Machine-learning estimates, not calculations

SrSn₂As₂(0001) [R3̄m]/LaZn₅(101̄0) [P6/mmm] | estimated r²SCAN+rVV10 | interface separation energy 1.28 J m-2